Machine-learning estimates, not calculations

Calculations on YRh<sub>2</sub> (111)/LaRu<sub>2</sub> (111) with ML-estimated r2SCAN+rVV10 yield a work of separation of 3.9 J/m^2. Calculations on MnIr (110)/MoO<sub>3</sub> (100) with ML-estimated r2SCAN+rVV10 (remark: this method failed a lab check: work of separation) yield a work of separation of 2.1 J/m^2. With ML-estimated r2SCAN+rVV10, we obtain for β-Co (111)/BaZnO<sub>2</sub> (10-10) (remark: this method failed a lab check: work of separation) a work of separation of 1.6 J/m^2. With ML-estimated r2SCAN+rVV10, we obtain for Im-3m Na(110) on R3m NiS(02-21) a work of separation of 1.8 J/m^2.